Properties predicted by machine learning for possibly hypothetical materials.

MgSiO3 (No. 2), at 300 K by ML-r2SCAN+U -> isotopically pure lattice thermal conductivity 7.4 W/(m·K)
a-Si25Se63Te12 by ML-r2SCAN+rVV10 (remark: a learned potential made the glass) -> formation energy per atom -0.27 eV atom⁻¹
SnPaBr6 (No. 12) by ML-r2SCAN+rVV10 -> predicted band gap 1.03 eV
AlCaAsO (No. 186), (11-20) surface, from the bulk band edges by ML-DFT (r2SCAN) -> ionization energy 4.63 eV
amorphous SiO2/HfO2 with a mixed-oxide dipole layer (75% Ba, 25% Pb) by ML-DFT (r2SCAN) (remark: a learned potential made the glass; this method failed a lab check; the HfO2 is largely crystalline) -> threshold-voltage change (ΔVTH) -1.317 V
Mn2CdO8 (No. 164), neutral vacancy on the O sublattice (V_{O}), O-rich by ML-DFT (r2SCAN) -> defect formation energy 1.50 eV
AlBiSe2 (No. 166), (02-21) surface by ML-DFT (r2SCAN) -> WF 4.83 eV
CaK2P2O6 (No. 12) by ML-DFT (r2SCAN) -> conduction-band effective mass 0.72 m0
Mo3Ge (111) (Pm-3n)/AlP (110) (F-43m) by ML-r2SCAN+rVV10 (remark: this method failed a lab check) -> interfacial work of separation 2.96 J/m2
ZnEu2Si2O7 (No. 164) by ML-DFT (r2SCAN) -> predicted band gap 0.10 eV
AgNbO3/PbTiO3 heterojunction, pseudomorphic on YInO3(001) by an ML model of a dielectric-dependent hybrid + spin-orbit coupling (remark: this method failed a lab check) -> valence band offset (AgNbO3 relative to PbTiO3) -0.27 eV
Mg4SrO5 (No. 12), vacancy on the Mg sublattice (V_{Mg}), in the growth that favours it most by ML-r2SCAN with HSE06 band edges (remark: further charges may be stable) -> defect formation energy E^f for a mid-gap Fermi level -0.15 eV
Ag5Si2O6 (No. 162) by ML-DFT (r2SCAN) -> resistivity ρ at 300 K 37.5 μΩ·cm
Sn2AuLi2 (No. 141), (101) surface by ML-DFT (r2SCAN) -> WF 3.72 eV
NaScO2 (10-14) (R-3m)/ScF3 (110) (Pm-3m) by ML-r2SCAN+rVV10 (remark: this method failed a lab check) -> interfacial work of separation 1.01 J/m2
WPt3 (No. 194), (0001) surface by ML-DFT (r2SCAN) -> WF 5.41 eV